formula, symmetry, functional, shear modulus [GPa]
Mn2Si2AsP3, No. 5, ML-r2SCAN, 47
Ca2BeAsP, No. 12, ML-r2SCAN+rVV10, 41
CuC4O4·4H2O, No. 15, ML-r2SCAN+U+rVV10, 12
NaPH2Se2, No. 12, ML-r2SCAN+rVV10, 6